A fitted model's guesses (not simulated directly)

When H_i in monoclinic InNaSSe (Cc) is calculated with ML-r2SCAN+rVV10 with HSE06 band edges (remark: further charges may be stable), the E(+1/0) - E_VBM is 2.00 eV.

When a vanadium interstitial in monoclinic Fe2Sb2TaV (Pm) is calculated with ML-r2SCAN+rVV10 with HSE06 band edges (remark: further charges may be stable), the E(+1/0) - E_VBM is 1.00 eV.

When O vacancy in CaMn3Ga6Fe2O16 (Imma) is calculated with ML-DD-RSH-CAM (remark: further charges may be stable), the E(+1/0) - E_VBM is 2.07 eV.

When Pb_Ca in monoclinic As2CaGa2 (P2/m) is calculated with ML-r2SCAN+rVV10 with HSE06 band edges (remark: further charges may be stable), the E(+1/0) - E_VBM is 0.01 eV.

We ran ML-r2SCAN with HSE06 band edges on Y_Sr in orthorhombic Al2S5Sr2 (Ima2) (remark: further charges may be stable) and found that its E(+1/0) - E_VBM is 2.78 eV.

When Sb_Sn in orthorhombic GeO4Sn (Cmmm) is calculated with ML-r2SCAN with HSE06 band edges (remark: further charges may be stable), the E(+1/0) - E_VBM is 2.95 eV.

When H_i in orthorhombic Ag2O3 (silver sesquioxide) (Fdd2) is calculated with ML-r2SCAN with HSE06 band edges (remark: further charges may be stable), the E(+1/0) - E_VBM is 1.65 eV.

When Nd_Zn in tetragonal ZnF2 (zinc(II) fluoride) (P42/mnm) is calculated with ML-HSE (remark: further charges may be stable; 4f levels left out), the E(+1/0) - E_VBM is 6.12 eV.

When interstitial O in BaAlPO5 (P3221) is calculated with ML-r2SCAN with HSE06 band edges (remark: further charges may be stable), the E(+1/0) - E_VBM is 0.99 eV.

When V_O in orthorhombic HfGeO4 (hafnium germanate) (Cmmm) is calculated with ML-r2SCAN with HSE06 band edges (remark: further charges may be stable), the E(+1/0) - E_VBM is 3.00 eV.

We ran ML-HSE on Sb_Ge in tetragonal Ag2GeMgS4 (I-4) (remark: further charges may be stable) and found that its E(+1/0) - E_VBM is 1.46 eV.

When Ba_N in cubic Sr2NI (strontium nitride iodide) (Fd-3m) is calculated with ML-r2SCAN with HSE06 band edges (remark: further charges may be stable), the E(+1/0) - E_VBM is 2.10 eV.

When V_P in tetragonal AlB3Ga4P8 (P-4m2) is calculated with ML-r2SCAN with HSE06 band edges (remark: further charges may be stable), the E(+1/0) - E_VBM is 0.88 eV.

We ran ML-HSE on Ho on Ba's site in BaTiO3 (R3m) (remark: further charges may be stable; 4f levels left out) and found that its E(+1/0) - E_VBM is 3.58 eV.

We ran ML-HSE on C on O's site in Li2O2 (P63/mmc) (remark: further charges may be stable) and found that its E(+1/0) - E_VBM is 1.20 eV.

We ran ML-HSE on Ce_Cd in chalcopyrite cadmium silicon diphosphide (remark: further charges may be stable) and found that its E(+1/0) - E_VBM is 1.94 eV.

When S on C's site in Si2BC2P (Cmc21) is calculated with ML-HSE (remark: further charges may be stable), the E(+1/0) - E_VBM is 2.10 eV.

When Tm_Na in tetragonal CsNa5Te3 (P42/mnm) is calculated with ML-DD-RSH-CAM (remark: further charges may be stable; 4f levels left out), the E(+1/0) - E_VBM is 3.39 eV.

When Al_Cu in monoclinic Cu2GeHgS3Se (Cm) is calculated with ML-HSE (remark: further charges may be stable), the E(+1/0) - E_VBM is 0.90 eV.

When interstitial Ta in La3TaO7 (C2221) is calculated with ML-r2SCAN with HSE06 band edges (remark: further charges may be stable), the E(+1/0) - E_VBM is 4.05 eV.

When Gd_Cd in cubic Cd7Te8Zn (F-43m) is calculated with ML-DD-RSH-CAM (remark: further charges may be stable; 4f levels left out), the E(+1/0) - E_VBM is 1.97 eV.

We ran ML-HSE on interstitial H in KCuS (Pnma) (remark: further charges may be stable) and found that its E(+1/0) - E_VBM is 1.05 eV.

We ran ML-HSE on F_Se in monoclinic Cd2HgSe3 (Cc) (remark: further charges may be stable) and found that its E(+1/0) - E_VBM is 0.94 eV.

We ran ML-DD-RSH-CAM on Fe_Ge in monoclinic Ge2O5Sr (C2/m) (remark: further charges may be stable) and found that its E(+1/0) - E_VBM is 1.07 eV.